Estimates, from a fitted model

For each compound: ML-estimated bandgap [eV]; ML-estimated bulk modulus [GPa]; ML-estimated static dielectric constant
CsBa0.05Eu0.95SiS4: 1.88 27.1 9.6
K5.3Cs0.7MgO4 (P63mc): 3.15 36.1 10.4
SnSe0.87S0.075Te0.025I0.03: 0.86 33.1 49.3
Nd0.98Gd0.02CuO2 (R-3m): 3.25 111 11.0
WSe1.4S0.6: 1.73 55 12.3
Na3ErBr6: 5.15 16.4 6.7
Sr2Cu0.04Ni0.96RhO6: 0.39 139 17.7
YbSbSO2: 1.76 90 27.4